Estimated by a model fitted to DFT

wurtzite gallium nitride, Mn_i-Sn_Ga
functional: ML-hybrid DFT (HSE06)
pairing energy (Fermi level at the conduction band minimum, isolated defects minus complex): 0.1 eV

monoclinic hafnium oxide (P2_1/c), Zr_Hf-Na_Hf
functional: surrogate hybrid DFT (HSE06)
remark: shallow levels aren't counted
trap level E_t − E_v (+1/0): 0.63 eV

beta-Ga2O3 (C2/m), F on O's site next to Re on Ga's site
functional: ML-hybrid DFT (HSE06)
pairing energy (Fermi level at the conduction band minimum, isolated defects minus complex): 0.03 eV

3C-silicon carbide, Vac_Si-Zr_Si
functional: surrogate hybrid DFT (HSE06)
pairing energy (Zr_Si^{0} + Vac_Si^{0} -> (Zr_Si-Vac_Si)^{0}, isolated defects minus complex): 0.24 eV

wurtzite zinc oxide, argon hopping between interstitial positions, neutral charge state
functional: ML-DFT (r2SCAN)
migration barrier: 0.84 eV

alpha-quartz silica, Ba_Si-As_Si
functional: ML-estimated hybrid DFT (HSE06)
pairing energy (neutral pair from neutral constituents, isolated defects minus complex): 3.83 eV

bixbyite indium oxide, cadmium–vacancy pair moving on the indium sublattice, 4- charge state
functional: surrogate DFT (r2SCAN)
migration barrier: 2.13 eV

α-alumina (R-3c), Cr_i-F_O
functional: surrogate hybrid DFT (HSE06)
pairing energy (F_O^{+1} + Cr_i^{0} -> (F_O-Cr_i)^{+1}, isolated defects minus complex): 0.41 eV

wurtzite AlN (P63mc), Ge on Al's site next to Te on N's site
functional: ML-hybrid DFT (HSE06)
pairing energy (neutral pair from neutral constituents, isolated defects minus complex): 2.6 eV

β-silicon nitride (P6_3/m), Sc_Si-Al_Si
functional: ML-predicted hybrid DFT (HSE06)
pairing energy (neutral pair from neutral constituents, isolated defects minus complex): 0.38 eV

zinc-blende aluminum arsenide (F-43m), Ti_Al-Ti_Al
functional: surrogate hybrid DFT (HSE06)
remark: shallow levels aren't counted
trap level E_t − E_v (0/−1): 1.94 eV

HfZrO4 (Pc), Cd on Zr's site next to Sr on Hf's site, an ordered alloy
functional: ML-estimated hybrid DFT (HSE06)
pairing energy (neutral pair from neutral constituents, isolated defects minus complex): 0.93 eV

GeO2 (P42/mnm), C migration by the vacancy mechanism, rutile, on O's site, paired with a vacancy of O, charge 0
functional: ML-DFT (r2SCAN)
migration barrier: 2.63 eV

zinc-blende gallium arsenide, nickel hopping between interstitial positions, 2+ charge state
functional: ML-hybrid DFT (HSE06)
migration barrier: 0.75 eV

cubic boron arsenide (F-43m), Sn_B-As_B
functional: ML-estimated hybrid DFT (HSE06)
remark: shallow levels aren't counted
trap level E_t − E_v (+2/+1): 0.78 eV

diamond cubic silicon, vanadium interstitial adjacent to germanium at a substitutional site
functional: ML-hybrid DFT (HSE06)
remark: shallow levels aren't counted
trap level E_t − E_v (+2/+1): 0.38 eV

hexagonal lanthanum oxide (P-3m1), P_La-Ni_La
functional: ML-estimated hybrid DFT (HSE06)
remark: shallow levels aren't counted
trap depth E_c − E_t (+1/−1): 1.5 eV

cubic diamond (carbon), vanadium interstitial adjacent to the chlorine interstitial
functional: surrogate hybrid DFT (HSE06)
remark: shallow levels aren't counted
trap level E_t − E_v (+1/0): 3.07 eV

ZrO2 (P42/nmc), Si migration by the vacancy mechanism, tetragonal, on Zr's site, paired with a vacancy of Zr, charge -4
functional: ML-DFT (r2SCAN)
migration barrier: 3.36 eV

sphalerite zinc selenide, W_Zn-Sn_Zn
functional: ML-estimated hybrid DFT (HSE06)
pairing energy (neutral pair from neutral constituents, isolated defects minus complex): 0.34 eV

ZrSiO4 (I41/amd), F on O's site next to Sn on Si's site
functional: surrogate hybrid DFT (HSE06)
pairing energy (F_O^{-1} + Sn_Si^{-2} -> (F_O-Sn_Si)^{-3}, isolated defects minus complex): 1.06 eV

ZnS (F-43m), As migration by the interstitial mechanism, zinc-blende, charge -1
functional: ML-predicted DFT (r2SCAN)
migration barrier: 0.76 eV

tetragonal tin monoxide, barium hopping between interstitial positions, 2+ charge state
functional: ML-estimated hybrid DFT (HSE06)
migration barrier: 0.77 eV

zinc-blende GeSi, Sn_Si-Al_Si, ordered alloy structure
functional: surrogate hybrid DFT (HSE06)
pairing energy (neutral pair from neutral constituents, isolated defects minus complex): -0.01 eV